Surrogate-model predictions

At the ML-predicted r²SCAN+rVV10 level, P-4m2 Ga2AsP(100) [zincblende (110)] on C2/m Sb2AsS2(20-1) shows an interfacial work of separation of 0.4 J/m².